ML-r2SCAN predicts that CuIrYGe2 (space group I-4m2, no. 119) has a bulk modulus B_0 of 135 GPa.